Estimates from a network trained on simulations.

crystal; symmetry; theory; hole mass [m_e]
KLiRe2O8; P-3m1; ML-r2SCAN; 4.7